Properties predicted by machine learning for real and hypothetical materials (not simulated directly).

At the ML-r2SCAN+rVV10 level, Pmn2_1 Te2SO7(110) with a Pnma SrCO3(001) overlayer (remark: this method failed a lab check) shows a separation work of 0.62 J m⁻².
At the ML-r2SCAN meta-GGA level, the (001) surface of Er2SiO4Se (Pbcm) (remark: 4f levels left out) shows an ionization energy of 5.87 eV.
At the ML-r2SCAN+rVV10 with HSE06 band edges level, Cu3Au(111) deposited on X2 oxyorthosilicate-type Y2SiO5(001) shows a Schottky barrier height for electrons of 3.54 eV.
According to ML-HSE06 hybrid DFT, orthorhombic Pb12Ti10TaTcS36 (Fmm2) has an estimated energy band gap of 1.03 eV.
At the ML-r2SCAN+rVV10 level, Tl2Sn4Ge2Se7 (C2/c) shows an electron band mass of 0.34 mₑ.
At the ML-r2SCAN+rVV10 level, R-3m CaGa2As2(10-14) with a P-4m2 CdZnTe2(100) [zincblende (110)] overlayer (remark: this method failed a lab check) shows a separation work of 0.54 J m⁻².
According to ML-r2SCAN meta-GGA, trigonal Si6O2N(10-10) surface (P-31m) has a surface energy of 1.22 J m⁻².
At the ML-r2SCAN meta-GGA level, BeAl2Si2O8 (I41/acd) shows a G of 145 GPa.
According to ML-r2SCAN meta-GGA, amorphous W76La14B10 oxide (remark: a learned potential made the glass) has a static dielectric constant of 10.6.
At the ML-r2SCAN with HSE06's shift level, amorphous S22Zn18Ge12Se48 (remark: a learned potential made the glass; this method failed a lab check) shows an estimated Eg (Tauc) of 1.90 eV.
At the ML-r2SCAN meta-GGA level, hexagonal ScBeB (P6_3/mmc) shows a ρ(300 K) of 20.1 μΩ cm.
According to ML-r2SCAN meta-GGA, the Ca_Li + Li_Ca antisite pair in triclinic LiCaP3O9 (P-1) (charge: 0) has an energy cost of swapping two nearby atoms of 0.86 eV.
According to ML-r2SCAN+rVV10, orthorhombic Na3Li(C2S4)2 (Pnma) has a ΔEf of -0.45 eV per atom.
According to ML-HSE06+D3, a neutral vacancy on the Te sublattice in monoclinic SnSiTe3 (P2_1/c) (Te-rich chemical potentials) has a formation energy E_f of 1.41 eV.
According to ML-r2SCAN+U, W3Zr2O13 (P-1) has a static dielectric constant κ of 19.3.
According to ML-r2SCAN meta-GGA, HfO2 covered by Co3Os (remark: a learned potential made the glass) has an unrelaxed interfacial separation energy per unit area of 2.17 J m⁻².
According to ML-r2SCAN+rVV10, 68.1ZnO·19.9WO3·4.7Ga2O3·7.3GeO2 glass (remark: a learned potential made the glass) has a mass density ρm of 5.83 g/cm³.
According to ML-r2SCAN meta-GGA, the YAg–AlGaN2(000-1) interface has a γ_int of 0.11 J m⁻².
At the ML-r2SCAN+rVV10 level, the (11-2) surface of PtVTe4 (C2/m) shows a surface energy of 0.42 J m⁻².
At the ML-r2SCAN meta-GGA level, triclinic Pd16BBi7 (P1) shows a ρ(300 K) of 63 μΩ cm.
At the ML-RPBE level, the (001) surface of CuPdPt (P4/nmm) shows a RPBE-calculated adsorption energy E_ads for CO of -1.21 eV.
At the ML-r2SCAN+rVV10 with HSE06 band edges level, an I4/mmm Ba4As2O(001)/Pm-3m BaSnO3(100) stack, fit 2 shows a band offset VBM(Ba4As2O) − VBM(BaSnO3) of 3.06 eV.
According to ML-r2SCAN+rVV10, hexagonal ErZn3P3 (P6_3/mmc) has an αV/3 at 300 K of 10.8 ppm/K.
At the ML-HSE06 hybrid DFT level, monoclinic CoCuH8PbC12O4 (C2) shows an estimated energy band gap of 3.12 eV.